Surrogate-model predictions

ML-predicted r2SCAN+rVV10 predicts that a rhombohedral PdCoO2(0001)/hexagonal InGaO3(0001) junction (remark: this method failed a lab check: work of separation) has an ideal work of separation (W_sep) of 1.9 J/m^2. ML-predicted r2SCAN+rVV10 predicts that a trigonal Ag2F(10-10)/rhombohedral LaCuO3(10-14) junction has an ideal work of separation (W_sep) of 1.28 J/m^2. ML-predicted r2SCAN+rVV10 predicts that a rhombohedral Ni3Se2(10-11)/cubic PbSe(110) junction (remark: this method failed a lab check: work of separation) has an ideal work of separation (W_sep) of 0.9 J/m^2. ML-predicted r2SCAN+rVV10 predicts that NiAl(110)/B-terminated NbB2(0001) (remark: this method has passed no lab check, and failed one on pairs that react) has a separation work of 3.33 J/m^2. ML-predicted r2SCAN+rVV10 predicts that P63/mmc Pt2B(0001) on P3121 AlPO4(0001) (remark: this method failed a lab check: work of separation) has an ideal work of separation (W_sep) of 1.21 J/m^2. ML-predicted r2SCAN+rVV10 predicts that a bcc Na(111)/cubic LaSn3(111) junction has an ideal work of separation (W_sep) of 0.84 J/m^2. ML-predicted r2SCAN+rVV10 gives a tetragonal NbPd3(001)/orthorhombic ZrGe2(010) junction an ideal work of separation (W_sep) of 4.73 J/m^2. ML-predicted r2SCAN+rVV10 predicts that Fd-3m NdPt2(100) on Fm-3m Au(111) has an ideal work of separation (W_sep) of 2.62 J/m^2. ML-predicted r2SCAN+rVV10 gives a cubic ScSb(100)/hexagonal Tm(0001) junction an ideal work of separation (W_sep) of 2.12 J/m^2. ML-predicted r2SCAN+rVV10 predicts that a CaFe2O4-type SrIn2O4(100)/rhombohedral ScCl3(0001) junction has an ideal work of separation (W_sep) of 0.32 J/m^2. ML-predicted r2SCAN+rVV10 predicts that La(111)/CeO2(111) (remark: this method failed a lab check: a work of adhesion's change between two substrates) has a separation work of 2.55 J/m^2. ML-predicted r2SCAN+rVV10 gives a tetragonal Zr9S2(101)/tetragonal NbPd3(101) junction an ideal work of separation (W_sep) of 4.11 J/m^2.